Machine-learning estimates, not calculations

zinc blende gallium monoarsenide, (V_As + K_i) complex / ML-estimated HSE06 (remark: shallow levels aren't counted) / transition level above valence band (0/-2) 1.27 eV
w-aluminium nitride, (Mo_Al + O_N) complex / estimated HSE06 (remark: shallow levels aren't counted) / transition level above valence band (+3/+2) 1.1 eV
zircon-type hafnium(IV) silicate, interstitial As diffusion, +1 charge state / ML-predicted r²SCAN / migration barrier 0.77 eV
GaSb [F-43m], Bi migration by the interstitial mechanism, zinc-blende, charge +3 / ML-estimated r²SCAN / migration barrier 1.44 eV
hexagonal gallium mononitride, pair made of Cd on the Ga site and vanadium at an interstitial site / surrogate HSE06 (remark: shallow levels aren't counted) / transition level above valence band (+1/0) 2.59 eV
rutile tin(IV) oxide, V_Sn-mediated Fe_Sn diffusion, neutral / ML-r²SCAN / migration barrier 3.44 eV
4H-carborundum, (As_Si + Ge_C) complex / ML-estimated HSE06 / binding energy (positive if they attract) (between neutral defects) 0.26 eV
monoclinic hafnium dioxide [P21/c, #14], (As_Hf + Ta_Hf) complex / surrogate HSE06 (remark: shallow levels aren't counted) / transition level above valence band (-2/-3) 5.07 eV